Rough figures, taken from calculations and perturbed at random

{"formula": "4H-SiC", "case": "hydrogen–hydrogen defect pair (H_i–H_i)", "xc": "approximate hybrid DFT (HSE06)", "binding energy (positive if they attract) (H_i(+1) + H_i(+1) → H_i–H_i(+2)) [eV]": -0.56}
{"formula": "GeO2", "sg": "P42/mnm", "case": "interstitial arsenic (As_i) diffusion, rutile, charge state +5", "xc": "approximate DFT (r2SCAN)", "migration barrier (along [1 0 0]) [eV]": 1.33}
{"formula": "GaP", "sg": "F-43m", "case": "interstitial magnesium (Mg_i) diffusion, zinc-blende, charge state +2", "xc": "approximate DFT (r2SCAN)", "migration barrier (in all three dimensions) [eV]": 1.15}
{"formula": "wurtzite GaN", "sg": "P63mc", "case": "Fe on Ga's site next to a vacancy of N", "xc": "approximate hybrid DFT (HSE06)", "binding energy (positive if they attract) (Fe_Ga(0) + v_N(+3) → Fe_Ga–v_N(+3)) [eV]": 0.07}
{"formula": "diamond cubic Si", "case": "palladium on a lattice site (PdSi)", "xc": "approximate hybrid DFT (HSE06)", "transition level above valence band (+1/0) [eV]": 0.28}
{"formula": "zinc-blende Si0.5Ge0.5", "case": "vacancy–boron defect pair (VSi–BSi), an ordered alloy", "xc": "approximate hybrid DFT (HSE06)", "remark": "B_Si–v_Si(+1) can rearrange into a lower defect; B_Si–v_Si can rearrange into a lower defect", "transition level above valence band (+1/0) [eV]": 0.33}
{"formula": "wurtzite AlN", "case": "scandium–boron defect pair (ScAl–BAl)", "xc": "approximate hybrid DFT (HSE06)", "transition level above valence band (+1/0) [eV]": 0.39}
{"formula": "ferroelectric orthorhombic HfO2", "case": "yttrium–yttrium defect pair (YHf–YHf)", "xc": "approximate hybrid DFT (HSE06)", "remark": "the host may rearrange around Y_Hf–Y_Hf(+1)", "transition level above valence band (+1/0) [eV]": 0.24}
{"formula": "c-In2O3", "case": "nitrogen–fluorine defect pair (NO–FO)", "xc": "approximate hybrid DFT (HSE06)", "transition level above valence band (+4/+3) [eV]": 1.17}
{"formula": "β-Ga2O3", "sg": "C2/m", "case": "Li on Ga's site next to a vacancy of O", "xc": "approximate hybrid DFT (HSE06)", "binding energy (positive if they attract) (Li_Ga(-2) + v_O(+2) → Li_Ga–v_O(0)) [eV]": 2.42}
{"formula": "monoclinic ZrO2", "sg": "P21/c", "case": "calcium–calcium defect pair (CaZr–CaZr)", "xc": "approximate hybrid DFT (HSE06)", "remark": "the host may rearrange around Ca_Zr–Ca_Zr(+1); a lower state of Ca_Zr–Ca_Zr(+1) may be missing; the host may rearrange around Ca_Zr(0)", "binding energy (positive if they attract) (Fermi level at the host's own trapped hole's level) [eV]": 0.99}
{"formula": "CuAu-I ordered In0.5Ga0.5As", "case": "vacancy–tellurium defect pair (VAs–TeAs), an ordered alloy", "xc": "approximate hybrid DFT (HSE06)", "binding energy (positive if they attract) (Fermi level at the conduction band's bottom) [eV]": 0.42}
{"formula": "zinc-blende GaAs", "sg": "F-43m", "case": "O on As's site next to a vacancy of Ga", "xc": "approximate hybrid DFT (HSE06)", "remark": "v_Ga can rearrange into a lower defect", "binding energy (positive if they attract) (O_As(+1) + v_Ga(-1) → O_As–v_Ga(0)) [eV]": 1.46}
{"formula": "ordered Hf0.5Zr0.5O2", "sg": "Pc", "case": "hydrogen–magnesium defect pair (H_i–Mg_Hf), an ordered alloy", "xc": "approximate hybrid DFT (HSE06)", "remark": "the host may rearrange around Mg_Hf–H_i(+2); a lower state of Mg_Hf–H_i(+2) may be missing; the host may rearrange around Mg_Hf(+1); a lower state of Mg_Hf(+1) may be missing", "binding energy (positive if they attract) (Mg_Hf(+1) + H_i(+1) → Mg_Hf–H_i(+2)) [eV]": 0.52}
{"formula": "MgO", "sg": "Fm-3m", "case": "lithium–gallium defect pair (LiMg–GaMg)", "xc": "approximate hybrid DFT (HSE06)", "binding energy (positive if they attract) (Fermi level at the valence band's top) [eV]": -0.26}
{"formula": "BN", "sg": "F-43m", "case": "C on B's site next to O on N's site", "xc": "approximate hybrid DFT (HSE06)", "remark": "C_B–O_N(-3) has rearranged away from the named sites; some electrons of C_B–O_N(-3) may be the host's own", "binding energy (positive if they attract) (C_B(-1) + O_N(-1) + e⁻ → C_B–O_N(-3)) [eV]": 2.55}
{"formula": "alpha-Al2O3", "case": "silicon–nitrogen defect pair (SiAl–NO)", "xc": "approximate hybrid DFT (HSE06)", "binding energy (positive if they attract) (N_O(-1) + Si_Al(-1) → N_O–Si_Al(-2)) [eV]": 0.75}
{"formula": "B4 ZnO", "case": "silicon–silver defect pair (SiZn–AgZn)", "xc": "approximate hybrid DFT (HSE06)", "binding energy (positive if they attract) (Ag_Zn(-1) + Si_Zn(+2) → Ag_Zn–Si_Zn(+1)) [eV]": 0.87}
{"formula": "Si2N2O", "sg": "Cmc21", "case": "B on Si's site next to interstitial H", "xc": "approximate hybrid DFT (HSE06)", "transition level above valence band (+1/0) [eV]": 0.38}
{"formula": "hexagonal La2O3", "case": "strontium–nitrogen defect pair (SrLa–NO)", "xc": "approximate hybrid DFT (HSE06)", "remark": "the host may rearrange around N_O–Sr_La(+4); N_O–Sr_La(+4) may not be converged", "transition level above valence band (+4/+3) [eV]": 1.22}
{"formula": "LiTaO3", "sg": "R3c", "case": "F migration by the vacancy mechanism, rhombohedral, on O's site, paired with a vacancy of O, charge +1", "xc": "approximate hybrid DFT (HSE06)", "migration barrier (at least along [1 2 -1]) [eV]": 2.19}
{"formula": "cubic Y2O3", "sg": "Ia-3", "case": "Hf on Y's site next to interstitial O", "xc": "approximate hybrid DFT (HSE06)", "transition level above valence band (-1/-2) [eV]": 5.87}
{"formula": "ZnS", "sg": "F-43m", "case": "indium–vacancy pair moving on the zinc sublattice, zinc-blende, charge state -1", "xc": "approximate hybrid DFT (HSE06)", "migration barrier (in all three dimensions) [eV]": 1.29}
{"formula": "zinc-blende CdTe", "sg": "F-43m", "case": "Na on Cd's site next to Na on Cd's site", "xc": "approximate hybrid DFT (HSE06)", "remark": "a lower state of Na_Cd–Na_Cd(0) may be missing", "binding energy (positive if they attract) (Na_Cd(-1) + Na_Cd(-1) + 2 h⁺ → Na_Cd–Na_Cd(0)) [eV]": 0.74}